Output of a DFT surrogate for known or invented materials

Sr<sub>3</sub>In<sub>2</sub>O<sub>6</sub> (#1) was studied in ML-HSE, where its static dielectric constant κ equals 15.7.